1. Na2CuSnO4 (C2/c): ML-r2SCAN+U (remark: without LO-TO splitting) highest phonon wavenumber at q = 0 (without LO–TO splitting) 592 cm-1
2. LuBiS3 (#161), single Lu ↔ Bi site swap, charge: 0: ML-r2SCAN+rVV10 site-exchange energy for two neighboring atoms 0.13 eV
3. Cmcm Sr2Ta2O7(010) on Pm-3m SrZrO3(100), fit 3: ML-r2SCAN+rVV10 with HSE06 band edges valence band offset (Sr2Ta2O7 relative to SrZrO3) -1.38 eV
4. Na3Ag2B3Se6S3 (#2): ML-r2SCAN estimated VBM–CBM gap 1.48 eV
5. silver aluminum ditelluride (#72): ML-r2SCAN electronic dielectric permittivity εel (r2SCAN meta-GGA) 7.79
6. Rh(100)/ML ZrS2 contact: ML-r2SCAN+rVV10 with HSE06 band edges (remark: this method failed a lab check) Schottky barrier height for electrons 0.68 eV
7. Se (Fm-3m), dilute O solute: ML-r2SCAN solution energy E_sol (elemental solute reference) -0.42 eV
8. Sm16AsS15 (Im-3m): ML-r2SCAN bulk modulus 92 GPa